Estimates for ideal, clean interfaces

{"compound": "hexagonal Ta₅N₆(0001)/trigonal SrSb₂O₆(112̄0)", "method": "ML-r2SCAN+rVV10", "remark": "this method failed a lab check: work of separation", "work of separation [J/m²]": 3.85}
{"compound": "cubic Fe₃O₄(100)/orthorhombic FeB(210)", "method": "ML-r2SCAN+rVV10", "work of separation [J/m²]": 1.91}
{"compound": "P6222 NbSi2(10-10) on Pm-3m NdCd(110)", "method": "ML-r2SCAN+rVV10", "work of separation [J/m²]": 2.66}
{"compound": "P6422 TaSi2(0001) on I4/mmm NbPd3(112)", "method": "ML-r2SCAN+rVV10", "work of separation [J/m²]": 4.4}
{"compound": "R-3m Bi2GeTe4(0001) on Fm-3m NaF(100)", "method": "ML-r2SCAN+rVV10", "work of separation [J/m²]": 0.2}
{"compound": "P6/mmm AlB2(0001) on I-4 ZnGa2S4(100)", "method": "ML-r2SCAN+rVV10", "remark": "this method failed a lab check: work of separation", "work of separation [J/m²]": 0.86}
{"compound": "monoclinic Co₂Al₉(001)/B2 TiRe(100)", "method": "ML-r2SCAN+rVV10", "work of separation [J/m²]": 5.35}
{"compound": "Td-TaIrTe₄(001)/tetragonal TiAl(110)", "method": "ML-r2SCAN+rVV10", "work of separation [J/m²]": 1.13}